an ML model of the study of a defect (r2SCAN, against HSE06's band edges, with one trapped carrier's self-interaction removed) predicts that H<sub>i</sub> in rhombohedral ZrMgO<sub>3</sub> in No. 161 (remark: further charges may be stable) has a defect's formation energy in mid-gap, under the growth that favours it of 0.9 eV.